Machine-learning estimates, not calculations

Formula	Space group	System	Theory	Result
α-aluminum(III) oxide	-	Te–N complex (Te(O)–N(O))	ML-predicted DFT-HSE06	E_bind (positive means attraction) for N(O)× + Te(O)•• ⇌ (N(O)-Te(O))•• 1.85 eV
diamond cubic elemental silicon	Fd-3m	H–F complex (H(i)–F(i))	ML-estimated DFT-HSE06	E_bind (positive means attraction) for F(i)• + H(i)′ ⇌ (F(i)-H(i))× 1.57 eV